# Values estimated by a neural network for real and hypothetical materials (not simulated directly)

ML-r2SCAN run on Sn3Au2Y2 in P4mm finished: reflectivity for light of wavelength 450 nm = 59 %
ML-r2SCAN+rVV10 run on MgRhP in I41md finished: reflectivity for light of wavelength 450 nm = 45 %
ML-r2SCAN run on TaZr4C2Se in P-6m2 finished: reflectivity for light of wavelength 450 nm = 41 %
ML-r2SCAN run on In2Ni8P in Immm finished: reflectivity for light of wavelength 450 nm = 46 %
ML-r2SCAN run on Sr3Zn9Cu2 in Immm finished: reflectivity for light of wavelength 450 nm = 62 %
ML-r2SCAN run on AlPt6Ba2Sb in C2/m finished: reflectivity for light of wavelength 450 nm = 53 %
ML-r2SCAN run on BaLa3Sb4 in R-3m finished: reflectivity for light of wavelength 450 nm = 30 %
ML-r2SCAN run on Y2RhIn3 in Fmmm finished: reflectivity for light of wavelength 450 nm = 48 %
ML-r2SCAN run on Ni2Pd2Sr in Fmmm finished: reflectivity for light of wavelength 450 nm = 54 %
ML-r2SCAN run on Pt7Si4Al in P-3m1 finished: reflectivity for light of wavelength 450 nm = 48 %
ML-r2SCAN run on Al4CoYGe2 in R-3m finished: reflectivity for light of wavelength 450 nm = 48 %
ML-r2SCAN run on Ni3Si in I4/mmm finished: reflectivity for light of wavelength 450 nm = 53 %
ML-r2SCAN run on Zn3Ir2 in C2/m finished: reflectivity for light of wavelength 450 nm = 53 %
ML-r2SCAN+rVV10 run on BaSrPdSi in R3m finished: reflectivity for light of wavelength 450 nm = 41 %
ML-r2SCAN run on DyCoSi in P4/nmm finished: reflectivity for light of wavelength 450 nm = 40 %
ML-r2SCAN run on Zn5VAlNbTa in P2/c finished: reflectivity for light of wavelength 450 nm = 51 %
ML-r2SCAN run on AlGa6Y2 in P-3m1 finished: reflectivity for light of wavelength 450 nm = 65 %
ML-r2SCAN run on Mn2Ca2GeS in P4mm finished: reflectivity for light of wavelength 450 nm = 37 %
ML-r2SCAN run on CuGa3Pt2Sr2 in Cm finished: reflectivity for light of wavelength 450 nm = 44 %
ML-r2SCAN run on AuPt5Ru2NiHf3 in R-3m finished: reflectivity for light of wavelength 450 nm = 52 %
ML-r2SCAN run on InAuPd2Ti4 in R-3m finished: reflectivity for light of wavelength 450 nm = 46 %
ML-r2SCAN run on InAl4Nb8MgAs2 in P-6m2 finished: reflectivity for light of wavelength 450 nm = 50 %
ML-r2SCAN run on Ta4Si in P2/c finished: reflectivity for light of wavelength 450 nm = 53 %
ML-r2SCAN run on ordered Hf0.125Zr0.375Ti0.5Pt2 in P-4m2 finished: reflectivity for light of wavelength 450 nm = 55 %